Learned estimates of DFT results for real and hypothetical materials (not calculations)

Compound; Symmetry; Theory; Remark; Result
Pd₅B₂ in contact with β-Ga₂O₃(100); -; ML-r2SCAN with HSE06 band edges; this method failed a lab check; n-type Schottky barrier height 0.57 eV
Li₄PoO₅; P1̄; ML-HSE06; -; predicted bandgap 3.18 eV
Te₅₉Sb₁₄Se₁₄Ga₁₃ glass; -; ML-r2SCAN+rVV10; a learned potential made the glass; per-atom formation energy -0.12 eV atom⁻¹
(100) Mo₃Fe₃N surface; Fd3̄m; ML-r2SCAN; -; surface energy σ 2.79 J/m2
Li₂SrMgF₆; R3; ML-r2SCAN; -; shear modulus of elasticity 32.3 GPa
Pt(111) contact to monolayer WSi₂N₄; -; ML-r2SCAN+rVV10 with HSE06 band edges; this method failed a lab check; n-type Schottky barrier height 1.98 eV
Sn in contact with InAs(100); -; ML-r2SCAN; -; interfacial energy 0.34 J/m2
Al(111) contact to monolayer PtSe₂; -; ML-r2SCAN+rVV10 with HSE06 band edges; this method failed a lab check; n-type Schottky barrier height 0.83 eV
Cd in contact with GaAs(110); -; ML-r2SCAN; -; interfacial energy 0.61 J/m2
Hf₂Cr₂MoFe₂Zn; P4/mmm; ML-r2SCAN; -; formation enthalpy 0.05 eV atom⁻¹
InGaAs (In content 68.75%)/Cd₀.₆₈₇₅Mg₀.₃₁₂₅S₀.₇₅Te₀.₂₅, strained to InP (001); -; ML-HSE06 + SOC; this method failed a lab check; conduction band offset E_c(Cd₀.₆₈₇₅Mg₀.₃₁₂₅S₀.₇₅Te₀.₂₅) − E_c(In₀.₆₈₇₅Ga₀.₃₁₂₅As) 0.51 eV
film of Ir₃Si(101) on MgSe(100); -; ML-r2SCAN+rVV10; this method failed a lab check; W_sep 1.46 J/m2